{"compound": "tetragonal VTaCu6S8", "space_group": "#115", "method": "ML-DFT-r2SCAN", "isotopically pure average lattice thermal conductivity at 300 K (r2SCAN, BTE) [W m-1 K-1]": 5.6}